Estimates for ideal, clean interfaces

Q: What does ML-r²SCAN+rVV10 give for Fm-3m SnF3(110) on Fm-3m GeTe(110)?
A: The work of separation is 0.34 J/m².